Surrogate-model predictions

| crystal | method | remark | ideal work of separation [J/m2] |
|---|---|---|---|
| R-3m Sb(0001) on Pm-3n Nb3Au(100) | ML-estimated r2SCAN+rVV10 | - | 2.22 |
| Ti$_{2}$Se(110) on cubic ZnS(110) | ML-estimated r2SCAN+rVV10 | this method failed a lab check: work of separation | 2.12 |
| Sr$_{3}$SnO(100) on TeO$_{3}$(01$\bar{1}$2) | ML-estimated r2SCAN+rVV10 | this method failed a lab check: work of separation | 5.23 |
| Zr$_{5}$Al$_{3}$C(0001) on Bi$_{2}$GeTe$_{4}$(0001) | ML-estimated r2SCAN+rVV10 | this method failed a lab check: work of separation | 1.92 |
| FeAl$_{3}$Si$_{2}$(001) on cubic TaN(100) | ML-estimated r2SCAN+rVV10 | - | 2.68 |
| Pm-3m PrMg(100) on Pm-3m BaMoO3(110) | ML-estimated r2SCAN+rVV10 | - | 2.43 |
| P63/mmc V2AlC(0001) on Pm-3m ThRh3(110) | ML-estimated r2SCAN+rVV10 | - | 5.12 |
| NiAl(110) on a MgSiN$_{2}$(100) substrate | ML-estimated r2SCAN+rVV10 | this method failed its lab check | 1.81 |
| TaAs(103) on NiO(100) | ML-estimated r2SCAN+rVV10 | this method failed a lab check: work of separation | 1.13 |
| 4H SiC(10-10) on P-3m1 SrZn2P2(10-11) | ML-estimated r2SCAN+rVV10 | - | 1.29 |
| YGe(001) on Dy(10$\bar{1}$0) | ML-estimated r2SCAN+rVV10 | - | 1.98 |
| P63/mmc Be(10-11) on Pnma BaCl2(001) | ML-estimated r2SCAN+rVV10 | this method failed a lab check: work of separation | 0.44 |
| PtSb(10$\bar{1}$1) on Ru(10$\bar{1}$0) | ML-estimated r2SCAN+rVV10 | - | 3.34 |
| PrOCl(001) on CdBr$_{2}$(0001) | ML-estimated r2SCAN+rVV10 | - | 0.2 |
| TiN(001) on a B-ended MoB$_{2}$(0001) substrate | ML-estimated r2SCAN+rVV10 | this method has passed no lab check, and failed one on pairs that react | 2.24 |
| AuBr(001) on VFeSb(100) | ML-estimated r2SCAN+rVV10 | - | 1.25 |
| VP(10$\bar{1}$0) on Au(100) | ML-estimated r2SCAN+rVV10 | - | 2.2 |
| LaRh(010) on Co$_{2}$MnGe(110) | ML-estimated r2SCAN+rVV10 | - | 2.5 |
| Pnma Co2Si(100) on P42/mmc PtS(101) | ML-estimated r2SCAN+rVV10 | this method failed a lab check: work of separation | 3.11 |
| LaPd$_{3}$(110) on PdCu$_{3}$(110) | ML-estimated r2SCAN+rVV10 | - | 3.11 |
| ScSe(100) on Rb$_{2}$HgO$_{2}$(101) | ML-estimated r2SCAN+rVV10 | this method failed a lab check: work of separation | 0.76 |
| Mg(0001) on Ca$_{2}$Al$_{2}$O$_{5}$(110) | ML-estimated r2SCAN+rVV10 | this method failed a lab check: work of separation | 1.22 |
| Fm-3m Co(111) on P6/mmm ThNi2(10-11) | ML-estimated r2SCAN+rVV10 | - | 3.66 |
| PtSn$_{2}$(111) on BaCl$_{2}$(001) | ML-estimated r2SCAN+rVV10 | this method failed a lab check: work of separation | 0.47 |
| hexagonal Co(10$\bar{1}$1) on PdCu$_{3}$(100) | ML-estimated r2SCAN+rVV10 | - | 3.53 |
| P63/mmc LiNbO2(0001) on Fddd Ag2SeO4(001) | ML-estimated r2SCAN+rVV10 | - | 1.07 |
| P41212 Ti5Si4(100) on Fm-3m Li2S(111) | ML-estimated r2SCAN+rVV10 | this method failed a lab check: work of separation | 1.08 |
| PtIn$_{2}$(111) on NiB(111) | ML-estimated r2SCAN+rVV10 | - | 1.87 |
| RbLuO$_{2}$(10$\bar{1}$4) on La$_{3}$TaO$_{7}$(110) | ML-estimated r2SCAN+rVV10 | - | 1.22 |
| Ag$_{2}$BaGeS$_{4}$(100) on PrNbO$_{4}$(22$\bar{1}$) | ML-estimated r2SCAN+rVV10 | - | 0.91 |
| RuB$_{2}$(100) on NdSe$_{2}$(10$\bar{2}$) | ML-estimated r2SCAN+rVV10 | this method failed a lab check: work of separation | 1.78 |
| SnS$_{2}$(0001) on In$_{4}$Sn$_{3}$O$_{12}$(01$\bar{1}$) | ML-estimated r2SCAN+rVV10 | - | 0.37 |